# Learned estimates of DFT results for real and hypothetical materials (not calculations)

Formula  Functional  Remark  Electron barrier from the first layer into the second [eV]
In0.625Ga0.375As/In0.25Al0.625Ga0.125As0.375Sb0.625 on In0.625Al0.375As(001)  ML-HSE06+SOC  this method failed a lab check  1.11
CdS1−xSex (x = 0.5)/InxAl1−xP (x = 0.875) heterojunction grown on GaAs(001)  ML-HSE06+SOC  this method failed a lab check  0.62
InxAl1−xN (x = 0.125)/Mg0.3125Cd0.125Zn0.5625O heterojunction grown on GaN(10−10)  ML-HSE06+SOC  this method failed a lab check  -0.82
InxGa1−xAs (x = 0.9375)/AlAs1−xSbx (x = 0.375) heterojunction grown on GaAs0.875Sb0.125(001)  ML-HSE06+SOC  this method failed a lab check  0.82
AlAs1−xSbx (x = 0.4375)/In0.375Ga0.625As0.125P0.875 heterojunction grown on GaSb(001)  ML-HSE06+SOC  this method failed a lab check  -0.54
In0.0625Al0.5625Ga0.375As/InxAl1−xP (x = 0.25) heterojunction grown on GaAs(001)  ML-HSE06+SOC  this method failed a lab check  -0.42
AlxGa1−xP (x = 0.3125)/GaAs1−xSbx (x = 0.1875) heterojunction grown on GaAs(001)  ML-HSE06+SOC  this method failed a lab check  0.05
In0.8125Ga0.1875As/GaAs on In0.3125Ga0.6875As(110)  ML-HSE06+SOC  this method failed a lab check  0.23
GaAs1−xPx (x = 0.3125)/In0.25Ga0.75As0.4375P0.5625 heterojunction grown on AlAs(001)  ML-HSE06+SOC  this method failed a lab check  -0.09
InxAl1−xAs (x = 0.4375)/Al0.75Ga0.25As0.9375Sb0.0625 heterojunction grown on GaAs(110)  ML-HSE06+SOC  this method failed a lab check  0.12
AlAs0.25Sb0.75/Al0.8125Ga0.1875Sb on In0.49Ga0.51As(001)  ML-HSE06+SOC  this method failed a lab check  0.00
ZnTe/MgTe heterojunction grown on ZnTe(001)  ML-HSE06+SOC  this method failed a lab check  0.25
ZnxCd1−xSe (x = 0.0625)/CdxMg1−xSe (x = 0.3125) heterojunction grown on ZnTe(001)  ML-HSE06+SOC  this method failed a lab check  0.78
AlAs1−xSbx (x = 0.0625)/AlxGa1−xAs (x = 0.0625) heterojunction grown on GaAs(001)  ML-HSE06+SOC  this method failed a lab check  -0.03
AlAs/AlxGa1−xP (x = 0.125) heterojunction grown on GaP(001)  ML-HSE06+SOC  this method failed a lab check  0.45
AlxGa1−xAs (x = 0.875)/In0.8125Al0.1875As0.875P0.125 heterojunction grown on InP(001)  ML-HSE06+SOC  this method failed a lab check  -0.52
GaAs0.9375Sb0.0625/Si0.875Ge0.125 on Si0.5Ge0.5(001)  ML-HSE06+SOC  this method failed a lab check  -0.47
In0.1875Ga0.8125As0.6875Sb0.3125/In0.8125Al0.1875As on InAs0.375P0.625(001)  ML-HSE06+SOC  this method failed a lab check  -0.09
In0.5625Al0.4375As0.875P0.125/In0.625Al0.375As0.875P0.125 heterojunction grown on InP(110)  ML-HSE06+SOC  this method failed a lab check  -0.06
GaAs/ZnS heterojunction grown on GaAs(001)  ML-HSE06+SOC  this method failed a lab check  0.15
AlAs1−xSbx (x = 0.6875)/InAs1−xSbx (x = 0.0625) heterojunction grown on GaSb(001)  ML-HSE06+SOC  this method failed a lab check  -1.19
HgxZn1−xTe (x = 0.6875)/CdTe heterojunction grown on Zn0.5Cd0.5Te(001)  ML-HSE06+SOC  this method failed a lab check  0.68
GaAs/InxAl1−xP (x = 0.1875) heterojunction grown on InP(001)  ML-HSE06+SOC  this method failed a lab check  0.18
InxGa1−xAs (x = 0.5)/InxAl1−xSb (x = 0.375) heterojunction grown on Ge(110)  ML-HSE06+SOC  this method failed a lab check  0.11
Si1−xGex (x = 0.28125)/Si1−xGex (x = 0.5) heterojunction grown on Si(110)  ML-HSE06+SOC  this method failed a lab check  0.05
In0.875Al0.125As0.5625P0.4375/InxAl1−xAs (x = 0.4375) heterojunction grown on InP(001)  ML-HSE06+SOC  this method failed a lab check  0.41
InAs1−xPx (x = 0.875)/MgS0.25Se0.5625Te0.1875 heterojunction grown on GaAs(001)  ML-HSE06+SOC  this method failed a lab check  0.69
Zn0.1875Cd0.8125S0.9375Se0.0625/AlAs0.375Sb0.625 on In0.5Ga0.5As(110)  ML-HSE06+SOC  this method failed a lab check  0.83
Si1−xGex (x = 0.21875)/Si1−xGex (x = 0.875) heterojunction grown on Si0.75Ge0.25(001)  ML-HSE06+SOC  this method failed a lab check  0.32
In0.875Ga0.125As/AlSb on InP(001)  ML-HSE06+SOC  this method failed a lab check  1.02
Si1−xGex (x = 0.5625)/GaAs1−xPx (x = 0.375) heterojunction grown on Ge(001)  ML-HSE06+SOC  this method failed a lab check  0.36
Cd0.25Mg0.75Se0.75Te0.25/Hg0.25Mg0.75Se on GaSb(001)  ML-HSE06+SOC  this method failed a lab check  -0.53